# Neural-network predictions for known or invented materials

With ML-r2SCAN+rVV10, we obtain for bilayer CaHCl (remark: this method failed a lab check) a work of separation of 0.363 J/m^2.
With ML-r2SCAN+rVV10, we obtain for bilayer Pd3Pb2Nb2 (remark: this method failed a lab check) a work of separation of 0.452 J/m^2.
With ML-r2SCAN+rVV10, we obtain for bilayer GeAs2Se4 (remark: this method failed a lab check) a work of separation of 0.335 J/m^2.
With ML-r2SCAN+rVV10, we obtain for bilayer Cs2Th(OH)6 (remark: this method failed a lab check) a work of separation of 0.460 J/m^2.
Calculations on bilayer Ge2Bi2Se5 with ML-r2SCAN+rVV10 (remark: this method failed a lab check) yield a work of separation of 0.312 J/m^2.
Calculations on bilayer HfTeS with ML-r2SCAN+rVV10 (remark: this method failed a lab check) yield a work of separation of 0.278 J/m^2.
With ML-r2SCAN+rVV10, we obtain for bilayer ScICl (remark: this method failed a lab check) a work of separation of 0.199 J/m^2.
With ML-r2SCAN+rVV10, we obtain for bilayer PdCrSe (remark: this method failed a lab check) a work of separation of 0.453 J/m^2.
Calculations on bilayer Sb2AsS2 with ML-r2SCAN+rVV10 (remark: this method failed a lab check) yield a work of separation of 0.388 J/m^2.
With ML-r2SCAN+rVV10, we obtain for bilayer FeOI2 (remark: this method failed a lab check) a work of separation of 0.268 J/m^2.
Calculations on bilayer PbSe2 with ML-r2SCAN+rVV10 (remark: this method failed a lab check) yield a work of separation of 0.336 J/m^2.
With ML-r2SCAN+rVV10, we obtain for bilayer CrPS3 (remark: this method failed a lab check) a work of separation of 0.270 J/m^2.